Estimated by a model fitted to DFT

{"formula": "film of hexagonal LiPd (0001) on NaCl-type GdSb (100)", "xc": "ML-predicted r2SCAN+rVV10", "ideal work of separation [J m⁻²]": 2.3}